Surrogate-model predictions

Q: What does surrogate HSE06 hybrid DFT give for a pair made of Be substituting for Sc and C substituting for Sc (BeSc–CSc) in cubic Sc<sub>2</sub>O<sub>3</sub> (remark: shallow levels aren't counted)?
A: The transition level ε(−4/−2) measured from the VBM is 5.07 eV.

Task: estimate the ML-HSE06 hybrid DFT result for a pair made of Mg substituting for Ga and Y substituting for Ga (MgGa–YGa) in wurtzite GaN (space group P6<sub>3</sub>mc).
Answer: E<sub>b</sub> for Mg<sub>Ga</sub><sup>×</sup> + Y<sub>Ga</sub><sup>×</sup> → (Mg<sub>Ga</sub>-Y<sub>Ga</sub>)<sup>×</sup> (energy cost of separating the pair) 0.08 eV

Q: What does estimated HSE06 hybrid DFT give for a pair made of Au substituting for C and Pd substituting for Si (AuC–PdSi) in 4H-SiC (remark: shallow levels aren't counted)?
A: The transition level ε(−2/−1) measured from the VBM is 2.2 eV.

Task: estimate the ML-estimated HSE06 hybrid DFT result for a pair made of a substitutional As dopant and a Ni interstitial defect (As<sub>Ge</sub>–Ni<sub>i</sub>) in Ge-I.
Answer: E<sub>b</sub> for neutral defects (energy cost of separating the pair) -0.01 eV

Q: What does estimated r2SCAN meta-GGA give for Au migration by the interstitial mechanism in InP (space group F-43m) (zinc-blende, charge +1)?
A: The migration barrier is 0.7 eV.

Q: What does ML-HSE06 hybrid DFT give for a pair made of O substituting for F and a Ni interstitial defect (O<sub>F</sub>–Ni<sub>i</sub>) in CaF<sub>2</sub> (space group Fm-3m)?
A: The E<sub>b</sub> for O<sub>F</sub><sup>•</sup> + Ni<sub>i</sub><sup>••</sup> → (O<sub>F</sub>-Ni<sub>i</sub>)<sup>•••</sup> (energy cost of separating the pair) is -0.14 eV.

Q: What does surrogate HSE06 hybrid DFT give for a vacancy of Ti next to a vacancy of Ti in anatase TiO2 (space group I41/amd)?
A: The E<sub>b</sub> for neutral defects (energy cost of separating the pair) is 0.9 eV.

Q: What does ML-estimated HSE06 hybrid DFT give for F on O's site next to O on N's site in Si2N2O (space group Cmc21)?
A: The E<sub>b</sub> for F<sub>O</sub>′ + O<sub>N</sub><sup>•</sup> → (F<sub>O</sub>-O<sub>N</sub>)<sup>×</sup> (energy cost of separating the pair) is 1.71 eV.